Provenance: each value below was estimated by a machine-learned model emulating the named method, and none was calculated or measured. Some random noise has been added.

In the ML-predicted DFT-HSE06 description of an extra Ag atom on the monolayer in the first coordination shell of the C_Se substitutional defect in WSe2 monolayer, the neutral binding energy (referenced to the two isolated neutral defects, positive if pairing is favoured) is 2.5 eV.
Checked the ML-predicted DFT-HSE06 binding energy (isolated defects minus complex) for neutral defects for substitutional Sn on the Mg site complexed with substitutional Sb on the O site (Sn_{Mg}–Sb_{O}) in B1 MgO and got about 5.3 eV.
For the binding energy (positive if they attract) (between neutral defects) of a vacancy–niobium defect pair (V_O–Nb_Sc) in C-type scandium oxide, ML-predicted DFT-HSE06 yields -0.2 eV.
The entry for the complex formed by a substitutional Bi impurity at the Sc site and a substitutional Re impurity at the Sc site in cubic Sc2O3 (Ia-3) records the ML-predicted DFT-HSE06 binding energy (positive if they attract) (between neutral defects) as 0.52 eV.
Property: binding energy (positive if they attract) (between neutral defects); system: As on Mg's site next to interstitial F in MgO (Fm-3m); ML-predicted DFT-HSE06 value: 5.5 eV.
Entry for a silicon–chlorine defect pair (Si_W–Cl_S) in 2H-tungsten disulfide: ML-predicted DFT-HSE06 pair binding energy (neutral defects, positive if bound) = 2.01 eV.
In this work, the binding energy (positive if they attract) (between neutral defects) for an Au_Ga-Co_In pair in InGaZnO4 (No. 10, chemically ordered alloy) at the ML-predicted DFT-HSE06 level is 0.7 eV.
Within the ML-predicted DFT-HSE06 approximation, the pair stabilization energy (energy saved by combining two neutral defects into a neutral complex) for P substituting for Mo next to one Ca atom in place of a host Te atom in MoTe2 monolayer takes the value 2.4 eV.
Entry for an Ag interstitial paired with a vanadium interstitial in B4 ZnO: ML-predicted DFT-HSE06 complex binding energy (energy cost of separating the pair) for neutral pair from neutral constituents = 1.1 eV.
The ML-predicted DFT-HSE06 prediction for the binding energy (positive if they attract) (between neutral defects) of the complex formed by a Ga monovacancy and Ni in an interstitial position in CuAu-I ordered As$_2$GaIn (P$\bar{4}$m2, ordered alloy) is 2.6 eV.
For the binding energy (positive if they attract) (between neutral defects) of Pd on Ge's site next to vanadium on Ge's site in alpha-quartz GeO2 (P3121), ML-predicted DFT-HSE06 yields about 4.51 eV.
ML-predicted DFT-HSE06 puts the binding energy (positive if they attract) (between neutral defects) for interstitial B next to interstitial Zn in rhombohedral LaAlO3 (R-3c) at 1.11 eV.
